Ca2CuNSe (P3m1) was studied in ML-r²SCAN, where its shear modulus equals 42.9 GPa.
Within ML-r²SCAN+rVV10, a (210) slab of V$_5$Ga$_8$Si$_{12}$Ir$_6$Au$_9$ (C2, #5) is found to have an ionization potential of 4.84 eV.
Barium vacancy (v$_\text{Ba}$) diffusion in Ba$_4$Nb$_2$O$_9$ (P6$_3$/m, #176) (ion charge: 2, path: the easiest) was studied in ML-r²SCAN on a learned potential's paths, where its migration barrier equals 1.02 eV.
Within ML-HSE06, a (001) slab of Tl$_2$Cu$_2$ThSe$_4$ (I222, #23) (from the bulk band edges) is found to have an ionization potential of 4.16 eV.
LiAcOF$_2$ (P4/nmm, #129) was studied in ML-r²SCAN, where its hole mass equals 2.21 m_e.
MgNbRu2 (Fm-3m) was studied in ML-r²SCAN, where its bulk modulus equals 197 GPa.
the Al$_{0.625}$Ga$_{0.375}$As/In$_{0.25}$Ga$_{0.75}$As$_{0.25}$Sb$_{0.75}$ heterojunction, (001) orientation, at the in-plane lattice constant of InP was studied in ML-HSE06 + spin-orbit coupling (remark: this method failed a lab check), where its electron barrier from the first layer into the second equals -0.19 eV.
HfGeO$_4$(001) (I4$_1$/a)/SrO$_2$(001) (I4/mmm) was studied in ML-r²SCAN+rVV10 with HSE06 band edges, where its valence offset (film less substrate) equals -2.11 eV.
Within ML-r²SCAN, a (110) slab of LaFe$_2$Al$_8$ (Pbam, #55) is found to have a work function of 3.88 eV.
Within ML-r²SCAN, the Co_Si–Si_Co double antisite in Ta$_4$CoSi (P4/mcc, #124) (charge: 0) is found to have an energy to exchange two nearby atoms of 0.23 eV.
Within ML-r²SCAN+rVV10, TiN(001) on TaB(101) (CrB structure) (remark: this method failed a lab check) is found to have a work of separation of 2.51 J/m².
Mn$_2$GaZn (Pmmm, #47) was studied in ML-r²SCAN, where its plasma frequency equals 3.71 eV.
Within ML-r²SCAN, CaCu$_4$Ga$_8$ (I4/mmm, #139) (remark: without LO-TO splitting) is found to have a highest zone-center phonon of 246 cm-1.
Within an ML model of a dielectric-dependent hybrid + spin-orbit coupling, the β-In$_{0.5}$Ga$_{1.5}$O$_3$/β-Al$_{1.25}$In$_{0.5}$Ga$_{0.25}$O$_3$ heterojunction, (010) orientation, at the in-plane lattice constant of β-In$_{0.25}$Ga$_{1.75}$O$_3$ (remark: this method failed a lab check) is found to have a hole barrier from the first layer into the second of 0.17 eV.
Within ML-r²SCAN+rVV10, NbAl$_2$AgTe$_4$SI$_3$ (P23, #195) is found to have an electron effective mass of 5.3 m_e.
CsAu(110) (Pm$\bar{3}$m) covered by Er(10$\bar{1}$0) (P6$_3$/mmc) was studied in ML-r²SCAN+rVV10 with HSE06 band edges (remark: this method failed a lab check; 4f levels left out), where its electron barrier equals -0.15 eV.
Within an ML model of a learned potential, glassy As$_{0.24}$Sb$_{0.05}$Se$_{0.71}$ is found to have a density of 4.36 g/cm³.
an amorphous SiO$_2$/HfO$_2$ stack with an oxide layer whose cations are 75% molybdenum and 25% radium was studied in ML-r²SCAN (remark: a learned potential made the glass; this method failed a lab check; the HfO2 is largely crystalline), where its threshold shift equals -0.674 V.
Within ML-r²SCAN, largely disordered CdTc on amorphous HfSiO4 with 4.5 O/nm² between them (remark: a learned potential made the glass; this method failed a lab check) is found to have an effective work function of 4.86 eV.
Within an ML model of a dielectric-dependent hybrid + spin-orbit coupling, the Ba$_{0.5}$Pb$_{0.5}$ZrO$_3$/BaTiO$_3$ heterojunction, (001) orientation, at the in-plane lattice constant of PbZrO$_3$ (remark: this method failed a lab check) is found to have a hole barrier from the first layer into the second of 0.12 eV.
Within ML-r²SCAN, NaTaO$_3$ (R3c, #161) is found to have a mean lattice thermal conductivity with one isotope of each element at 300 K by the Boltzmann equation in r2SCAN of 5.1 W/(m K).
Tm3ThBi3Te11 (C2) was studied in ML-G0W0 with spin-orbit coupling (remark: 4f levels left out), where its predicted band gap equals 1.42 eV.
Within ML-r²SCAN, a (012) slab of ScZr$_3$N$_5$ (P2$_1$/m, #11) is found to have a surface energy of 1.42 J/m2.
Mg$_2$MnPd$_2$O$_8$ (P4/nmm, #129) was studied in ML-r²SCAN, where its electron effective mass equals 1.09 m_e.